Output of a DFT surrogate for materials that may not exist

According to ML-r2SCAN, Ge2 Ir2 Sm1 [I4/mmm] has an interband part of Im ε(ω) at a photon energy of 5 eV of 10.

At the ML-r2SCAN level, In2 Ru1 Sc1 [Imm2] shows an interband part of Im ε(ω) at a photon energy of 5 eV of 10.

At the ML-r2SCAN level, Ti2Ag3 [Cmcm] shows an interband part of Im ε(ω) at a photon energy of 5 eV of 7.8.

According to ML-r2SCAN, Ba2 Ti1 Zn1 [P4/mmm] has an interband part of Im ε(ω) at a photon energy of 5 eV of 3.1.